Estimates for ideal, clean interfaces

rutile-type IrO2(100)/orthorhombic CsCuO(110)
functional: ML-r2SCAN+rVV10
remark: this method failed a lab check: work of separation
ideal work of separation: 0.97 J m⁻²

C15 PrPt2(110)/spinel MgSc2S4(110)
functional: ML-r2SCAN+rVV10
remark: this method failed a lab check: work of separation
ideal work of separation: 1.94 J m⁻²

F-43m AlSb(100) on Fm-3m PbS(110)
functional: ML-r2SCAN+rVV10
ideal work of separation: 1.11 J m⁻²

hexagonal Hf5Ge3(10-10)/tetragonal Ga2AsP(112) [zincblende (110)]
functional: ML-r2SCAN+rVV10
remark: this method failed a lab check: work of separation
ideal work of separation: 2.6 J m⁻²

cubic AuZn(111)/hexagonal Pt2Si3(0001)
functional: ML-r2SCAN+rVV10
ideal work of separation: 2.33 J m⁻²

Pnma PdSi(011) on R-3c LaCuO3(01-12)
functional: ML-r2SCAN+rVV10
ideal work of separation: 4.21 J m⁻²

Pm-3m NbIr3(100) on Fd-3m Ge(110)
functional: ML-r2SCAN+rVV10
remark: this method failed a lab check: work of separation
ideal work of separation: 4.21 J m⁻²

Fe2P-type Pd2Si(11-21)/cubic InAs(110)
functional: ML-r2SCAN+rVV10
remark: this method failed a lab check: work of separation
ideal work of separation: 1.32 J m⁻²

hexagonal Mg(10-10)/cubic SrSe(100)
functional: ML-r2SCAN+rVV10
remark: this method failed a lab check: work of separation
ideal work of separation: 0.47 J m⁻²

cubic TiRu(111)/body-centered cubic K(111)
functional: ML-r2SCAN+rVV10
ideal work of separation: 1.35 J m⁻²

tetragonal MgF2(100)/cubic RbCl(100)
functional: ML-r2SCAN+rVV10
ideal work of separation: 0.37 J m⁻²

FeB-type TiB(001)/rhombohedral Sb(0001)
functional: ML-r2SCAN+rVV10
ideal work of separation: 1.96 J m⁻²